Formula, Symmetry, Case, Method, Remark, Result
MgGaAlO4, P4122, at 300 K, ML-r2SCAN meta-GGA, -, lattice thermal conductivity without isotope scattering 31.7 W/(m·K)
triclinic Pb2Ta2O7 (lead pyrotantalate), P-1, at 300 K, ML-r2SCAN meta-GGA, -, lattice thermal conductivity without isotope scattering 1.44 W/(m·K)
In0.3125Ga0.6875As0.1875P0.8125/In0.0625Al0.9375As heterojunction grown on GaAs(001), -, -, ML-HSE06 + SOC, this method failed a lab check, CBO (In0.0625Al0.9375As relative to In0.3125Ga0.6875As0.1875P0.8125) -0.02 eV
Ag/AlGaN2 (000-1) contact, -, -, ML-r2SCAN meta-GGA, -, interfacial energy 2.15 J m-2
orthorhombic Ba2TmMn4O8, Cmmm, -, ML-r2SCAN meta-GGA, 4f levels left out, estimated E_gap 0.10 eV
monolayer α-In2Se3 (octahedral In down)/ZrN (100) interface, -, -, ML-r2SCAN+rVV10, -, unrelaxed W_sep 2.04 J m-2
orthorhombic Mg6ZnMnTe8, Imm2, -, ML-r2SCAN+U, -, me* 0.54 m_e
hexagonal Y3IrPt2Mg3, P-62m, -, ML-r2SCAN meta-GGA, -, shear modulus G 31.6 GPa
orthorhombic CaInGaSe4, Cmcm, -, ML-r2SCAN meta-GGA, -, optical dielectric constant 6.06
"Ca2ZnN2 (110)/Ag2SO4 (001) interface, fit 2", -, -, ML-r2SCAN+rVV10 with HSE06 band edges, -, VBO (Ca2ZnN2 relative to Ag2SO4) 1.56 eV
monoclinic Li14Pa3Nb9Au2O40, C2, "pair of Nb_Pa and Pa_Nb antisite defects, charge: 0", ML-r2SCAN meta-GGA, -, ΔE for site exchange of a nearby atom pair 0.19 eV
film of LaZn5 (10-10) on ScPO4 (110), -, -, ML-r2SCAN+rVV10 with HSE06 band edges, this method failed a lab check, barrier height ΦBn 1.42 eV
orthorhombic Hf2Al4Si18Ni6H3, Immm, -, ML-r2SCAN meta-GGA, -, estimated E_gap 0.00 eV
amorphous Bi62Ti30Si8 oxide, -, -, ML-r2SCAN meta-GGA, a learned potential made the glass, static relative permittivity 26.6
hexagonal CrMn3B8, P63/mmc, -, ML-r2SCAN meta-GGA, -, estimated E_gap 0.00 eV
triclinic Lu6Sc4Ti6Cd2O29, P-1, "(10-1) face, from the bulk band edges", ML-HSE06 hybrid DFT, -, ionization potential (IP) 7.29 eV
cubic Ga3Mn12FeO16, Im-3m, -, ML-r2SCAN+U, -, bulk modulus B 152 GPa
"Ge–P–Se glass (74 at.% Ge, 11 at.% P and 15 at.% Se)", -, -, ML-r2SCAN+rVV10, a learned potential made the glass, E_form 0.12 eV per atom
hexagonal K2S2 (dipotassium disulfide), P-62m, (11-20) face, ML-r2SCAN meta-GGA, -, E_surf 0.27 J m-2
orthorhombic RbBiZr2S6, Pnma, -, ML-r2SCAN+rVV10, -, bulk modulus B 33.3 GPa
tetragonal SmMg8ScTiGa, I4/m, (121) face, ML-r2SCAN meta-GGA, -, E_vac − EF 3.70 eV
tetragonal Tl3Mn2Br2F5, I4/mmm, -, ML-r2SCAN+U+rVV10, -, me* 0.44 m_e
AlGa on a-SiO2, -, -, ML-r2SCAN meta-GGA, a learned potential made the glass; this method failed a lab check, effective workfunction Φ_eff 4.06 eV
monoclinic CaV9Zn3Cr8O37, P21, -, ML-r2SCAN+U, -, estimated E_gap 0.75 eV
monoclinic MoO3 (molybdic anhydride), P21/m, Nb-for-Mo substitution, ML-DD-RSH-CAM, further charges may be stable, ε(-1/0) − Ev 2.41 eV
amorphous La64Hf20Si16 oxide, -, -, ML-r2SCAN+rVV10, a learned potential made the glass, modulus of elasticity 88 GPa
monoclinic AlSF, P21/m, -, ML-r2SCAN meta-GGA, -, bulk modulus B 39.1 GPa
film of Fe4N (110) on BaHfN2 (001), -, -, ML-r2SCAN+rVV10 with HSE06 band edges, this method failed a lab check, barrier height ΦBn 0.37 eV
Ag (metallic silver), -, Au as a dilute alloying solute, ML-r2SCAN meta-GGA, -, ΔH_sol (elemental solute reference) -0.10 eV
In0.5Ga0.5P/Al0.875Ga0.125P on GaAs(001), -, -, ML-HSE06 + SOC, this method failed a lab check, CBO (Al0.875Ga0.125P relative to In0.5Ga0.5P) -0.41 eV
orthorhombic Mn4AlPt5, Immm, -, ML-DFT (PBEsol), -, shear modulus G 96 GPa
Fm-3m K2PtCl6(111) on R-3 MgPdF6(01-12), -, -, ML-r2SCAN+rVV10, this method failed a lab check, interfacial work of separation 0.29 J m-2